| formula | symmetry | system | theory | remark | (+/0) CTL above the VBM [eV] |
|---|---|---|---|---|---|
| C$_2$H$_7$N | P2$_1$/c | N self-interstitial | ML-hybrid DFT (HSE06) | further charges may be stable | 1.55 |
| CaSr2O3 | P-3m1 | Sm on Sr's site | ML-r2SCAN with HSE06 band edges | further charges may be stable; 4f levels left out | 4.86 |
| Ca5Ga2As6 | Pbam | Te on As's site | ML-r2SCAN with HSE06 band edges | further charges may be stable | 0.56 |
| GaAlF$_6$ | R$\bar{3}$ | Si at the Al position | ML-r2SCAN with HSE06 band edges | further charges may be stable | 7.44 |
| Cu2BeSnSe4 | I-4 | Sb on Sn's site | ML-r2SCAN with HSE06 band edges | further charges may be stable | 0.59 |
| Sr$_5$Gd$_6$O$_{14}$ | P2$_1$/c | Si at the Gd position | ML-DD-RSH-CAM | further charges may be stable | 5.46 |
| In$_2$Se$_2$S | I4$_1$md | Mg at the In position | ML-DD-RSH-CAM | further charges may be stable | 0.72 |
| Sr2V2O7 | C2/m | V on Sr's site | ML-hybrid DFT (HSE06) | further charges may be stable | 3.57 |
| Tm3Al5O12 | Ia-3d | N on O's site | ML-r2SCAN with HSE06 band edges | further charges may be stable; 4f levels left out | 1.88 |
| Cr$_2$O$_3$ | R$\bar{3}$c | Sn at the Cr position | ML-hybrid DFT (HSE06) | further charges may be stable | 3.62 |
| Sc$_2$O$_3$ | C2/m | Zr at the Sc position | ML-hybrid DFT (HSE06) | further charges may be stable | 4.80 |
| Ca$_3$AlP$_3$ | Pnma | La at the Ca position | ML-r2SCAN with HSE06 band edges | further charges may be stable | 1.52 |
| Ba$_5$Hf$_2$N$_6$ | P2$_1$2$_1$2$_1$ | Hf self-interstitial | ML-hybrid DFT (HSE06) | further charges may be stable | 2.32 |
| CaAgSbTe$_3$ | P2$_1$/m | Sb antisite on the Ca site | ML-r2SCAN+rVV10 with HSE06 band edges | further charges may be stable | 0.69 |
| Ag2ZrS3 | C2/m | Ag on S's site | ML-r2SCAN+rVV10 with HSE06 band edges | further charges may be stable | 1.41 |
| Mg2Mo3O8 | P63mc | Al on Mg's site | ML-hybrid DFT (HSE06) | further charges may be stable | 2.35 |